Surrogate-model predictions

We ran ML-r2SCAN+rVV10 on B32 LiGa(110) grown on defect chalcopyrite ZnIn2Te4(100) (remark: this method failed a lab check: work of separation) and found that its work of separation is 0.9 J/m².

We ran ML-r2SCAN+rVV10 on hexagonal TaS2(0001) grown on GdFeO3-type SrRuO3(010) and found that its work of separation is 1.13 J/m².

We ran ML-r2SCAN+rVV10 on monoclinic ZrTe3(001) grown on A15 Cr3Si(100) and found that its work of separation is 1.69 J/m².

When P63/mmc Ti3AlC2(0001) on R-3m GaGeTe(0001) is calculated with ML-r2SCAN+rVV10 (remark: this method failed a lab check: work of separation), the work of separation is 1.62 J/m².